crystal; space group; method; highest long-wavelength LO phonon frequency ω_LO [1/cm]
KHTeOF4; P21, monoclinic; ML-r²SCAN; 3562